Approximate values from a learned model for materials that may not exist (not calculations):

| Crystal | Symmetry | Theory | Birefringence at long wavelengths |
|---|---|---|---|
| C4H10BiN2O4 | C2/m | ML-r2SCAN+rVV10 shifted to the HSE06 gap | 0.094 |